Machine-learning estimates, not calculations

| formula | space group | case | functional | result |
|---|---|---|---|---|
| Cu2O | Pn-3m | interstitial Ru diffusion, cuprite, charge +3 | estimated r2SCAN | activation energy for migration 1.07 eV |
| bixbyite Y2O3 | - | S atom at an interstitial site, q = -2 | ML-r2SCAN | migration barrier 1.72 eV |